Al2 Ge1 N4 Zn1 in I-42m, No. 121, substitutional Co on the Zn site by ML-r2SCAN with HSE06 band edges (remark: further charges may be stable) => charge-state transition level (0/-) referenced to the VBM 3.9 eV
YZnPO in R-3m, Zn vacancy by ML-HSE06 (remark: further charges may be stable) => charge-state transition level (0/-) referenced to the VBM 0.0 eV